# Neural-network predictions for known or invented materials (not first-principles results)

## Ba2CoCuP2 (P2/m)
ML-HSE06 hybrid DFT results
predicted E_gap: 0.0 eV

## Ag5BaSbO6 (P-31c)
ML-HSE06 hybrid DFT results
predicted E_gap: 1.5 eV

## gamma-lithium beryllium silicate
ML-HSE06 hybrid DFT results
predicted E_gap: 7.7 eV

## Ca10O(PO4)6 (I-4)
ML-HSE06 hybrid DFT results
predicted E_gap: 5.9 eV

## Ge3TeS2 (P41)
ML-HSE06 hybrid DFT results
predicted E_gap: 1.2 eV

## RbLi6SbO6 (R-3m)
ML-HSE06 hybrid DFT results
predicted E_gap: 5.0 eV

## Cr2GeSb4O13 (Cc)
ML-HSE06 hybrid DFT results
predicted E_gap: 2.3 eV

## Ag4SnGe3P4H12Cl8Br4 (P1)
ML-HSEsol results
predicted E_gap: 2.9 eV

## Ca2AsI (Fd-3m)
ML-HSE06 hybrid DFT results
predicted E_gap: 2.3 eV

## Y2Co3Si5 (Ibam)
ML-HSE06 hybrid DFT results
predicted E_gap: 0.0 eV

## BaMgGe2WO7 (R-3m)
ML-HSE06 hybrid DFT results
predicted E_gap: 3.1 eV

## Zn4BeO5 (Cmc21)
ML-HSE06 hybrid DFT results
predicted E_gap: 3.3 eV

## Ca3SiAsP2 (C2/c)
ML-HSE06 hybrid DFT results
predicted E_gap: 1.5 eV

## TiAs4S12 (P21/c)
ML-GW (G₀W₀@r²SCAN) results
predicted E_gap: 2.4 eV

## Ba2MoO5 (C2/m)
ML-HSE06 hybrid DFT results
predicted E_gap: 3.7 eV

## Na2SnBr6 (P-31m)
ML-HSE06 hybrid DFT results
predicted E_gap: 3.0 eV

## LiInCl5O2F5 (C2)
ML-HSE06+D3 results
predicted E_gap: 3.5 eV

## Ba7SnSi12O32 (Cm)
ML-HSE06 hybrid DFT results
predicted E_gap: 4.9 eV

## Tl4Cu9Sn3Rh3Se17 (Amm2)
ML-HSE06+D3 results
predicted E_gap: 0.6 eV

## MgZn2WO6 (R3)
ML-HSE06 hybrid DFT results
predicted E_gap: 4.3 eV

## KMnO2 (Cmcm)
ML-GW (G₀W₀@r²SCAN) results
predicted E_gap: 3.9 eV

## NaAuCeSe3 (I4/mmm)
ML-HSE06 hybrid DFT results
predicted E_gap: 0.9 eV

## Hf8Ge15MoO48 (P1)
ML-HSE06 hybrid DFT results
predicted E_gap: 2.8 eV

## Sn3P4 (I-42m)
ML-DD-RSH-CAM with spin-orbit coupling results
predicted E_gap: 1.1 eV

## Sr2OIF (Cc)
ML-HSE06 hybrid DFT results
predicted E_gap: 4.6 eV

## Mg4TeS3 (Pmn21)
ML-HSE06 hybrid DFT results
predicted E_gap: 3.8 eV

## BaCa3Mg8Te12 (I4/mmm)
ML-HSE06 hybrid DFT results
predicted E_gap: 1.8 eV

## BaSrScSiN4 (P-1)
ML-GW (G₀W₀@r²SCAN) results
predicted E_gap: 2.2 eV

## NaSi2P3 (Cmc21)
an ML model of an optimally tuned hybrid with spin-orbit coupling results
predicted E_gap: 2.2 eV

## CsSbSe3 (P21)
ML-HSE06 hybrid DFT results
predicted E_gap: 1.9 eV

## Tl3VSe4 (I-43m)
ML-DD-r²SCANH with spin-orbit coupling results
predicted E_gap: 2.2 eV

## CrTi2S6 (C2/m)
ML-HSE06 hybrid DFT results
predicted E_gap: 0.0 eV